Estimated by a model fitted to DFT

crystal & space group & system & functional & remark & result \\
\hline
monoclinic HfO2 & - & defect pair of a substitutional tellurium impurity at the oxygen site and a potassium interstitial (Te_{O}–K_{i}) & surrogate DFT-HSE06 & shallow levels aren't counted & transition level above valence band (+3/+1) 1.83 eV \\
GaN & - & defect pair of a substitutional boron impurity at the gallium site and a substitutional tellurium impurity at the nitrogen site (B_{Ga}–Te_{N}) & ML-predicted DFT-HSE06 & shallow levels aren't counted & transition level above valence band (+3/+2) 0.09 eV \\
low quartz (SiO2) & - & defect pair of a substitutional rhenium impurity at the silicon site and a sodium interstitial (Re_{Si}–Na_{i}) & ML-estimated DFT-HSE06 & shallow levels aren't counted & transition level above valence band (+2/+1) 3.06 eV \\
diamond cubic Si & Fd-3m & interstitial Cu next to interstitial Li & estimated DFT-HSE06 & shallow levels aren't counted & transition level above valence band (+2/+1) 0.6 eV \\
sapphire (Al2O3) & - & defect pair of a substitutional boron impurity at the aluminum site and a substitutional zirconium impurity at the aluminum site (B_{Al}–Zr_{Al}) & ML-estimated DFT-HSE06 & shallow levels aren't counted & transition level above valence band (+2/+1) 0.49 eV \\